Surrogate-model predictions

At the estimated r²SCAN+rVV10 level, hexagonal MoTe2(0001) deposited on orthorhombic Au2O3(010) shows a separation work of 0.84 J m⁻².